Ba1 Cu3 O12 Ti4 has an ML-estimated direct band gap that is 1.9 eV.
The ML-estimated direct gap of Ru0.25Ir0.75Si3As3 has a value of 1.39 electronvolts.
Subject: Li1 Nb1 O5 Ti1 ML-estimated smallest direct gap
Hi, the value is 3.98 eV.
LiClO3? ML-estimated E_g^dir is 8.42 eV.